Machine-learning estimates for materials that may not exist (not simulated directly)

| Formula | Method | Remark | Predicted Tauc band gap [eV] |
|---|---|---|---|
| amorphous As48Sb4S42Se6 | ML-r²SCAN with HSE06's shift | a learned potential made the glass; this method failed a lab check | 1.62 |
| Hf0.49P0.3Se0.21 glass | ML-r²SCAN with HSE06's shift | a learned potential made the glass; this method failed a lab check | 2.69 |
| La0.48Ta0.43Zr0.09O1.975 glass | ML-r²SCAN with HSE06's shift | a learned potential made the glass; this method failed a lab check | 5.09 |
| amorphous Ca35Se40Te25 | ML-r²SCAN with HSE06's shift | a learned potential made the glass; this method failed a lab check | 1.70 |
| amorphous Ni52Al37Ti11 oxide | ML-r²SCAN with HSE06's shift | a learned potential made the glass; this method failed a lab check | 4.20 |
| amorphous Si62Zr29Bi9 oxide | ML-r²SCAN with HSE06's shift | a learned potential made the glass; this method failed a lab check | 5.31 |
| La0.8Mg0.2O1.4 glass | ML-r²SCAN with HSE06's shift | a learned potential made the glass; this method failed a lab check | 4.88 |
| Si0.46Y0.35Al0.19O1.73 glass | ML-r²SCAN with HSE06's shift | a learned potential made the glass; this method failed a lab check | 6.36 |
| Ga0.15Si0.53Sb0.15Se0.17 glass | ML-r²SCAN with HSE06's shift | a learned potential made the glass; this method failed a lab check | 0.90 |
| hafnium strontium aluminum oxynitride glass (Sr/(Hf+Sr+Al) = 0.19, Al/(Hf+Sr+Al) = 0.06, N/(N+O) = 0.48) | ML-r²SCAN with HSE06's shift | a learned potential made the glass; this method failed a lab check | 3.32 |
| Hf0.76Ti0.16Al0.08O1.96 glass | ML-r²SCAN with HSE06's shift | a learned potential made the glass; this method failed a lab check | 4.33 |
| amorphous Si65B16P11Al8 oxynitride with 40% N | ML-r²SCAN with HSE06's shift | a learned potential made the glass; this method failed a lab check | 5.34 |
| Zn0.6Ge0.24W0.16O1.56 glass | ML-r²SCAN with HSE06's shift | a learned potential made the glass; this method failed a lab check | 3.85 |
| Al0.44Si0.37B0.15P0.04O1.725 glass | ML-r²SCAN with HSE06's shift | a learned potential made the glass; this method failed a lab check | 6.63 |
| Sb0.17Te0.53Se0.3 glass | ML-r²SCAN with HSE06's shift | a learned potential made the glass; this method failed a lab check | 0.65 |
| Ti0.49Zr0.45Ba0.06O1.94 glass | ML-r²SCAN with HSE06's shift | a learned potential made the glass; this method failed a lab check | 4.28 |